Output of a DFT surrogate for materials that may not exist (not simulated directly)

When CaY2Se4 (P2/m) is calculated with ML-r²SCAN+rVV10 (remark: without LO-TO splitting), the highest zone-center phonon is 236 cm⁻¹.